Machine-learning estimates, not calculations

surrogate DFT (r2SCAN) predicts that interstitial Cu (Cu<sub>i</sub>) diffusion in SiC in No. 216 (3C, charge state +2) has a migration barrier of 1.9 eV.

ML-DFT (r2SCAN) gives interstitial C (C<sub>i</sub>) diffusion in HfO<sub>2</sub> in No. 29 (polar orthorhombic, charge state +2) a migration barrier of 1.11 eV.